Estimated by a model fitted to DFT

| Compound | Space group | System | Theory | Remark | +5/+4 thermodynamic level (from VBM) [eV] |
|---|---|---|---|---|---|
| HfO2 | Pca21 | complex of an extra Cr atom between lattice sites and an extra N atom between lattice sites at nearest-neighbour separation | surrogate HSE06 | shallow levels aren't counted | 1.28 |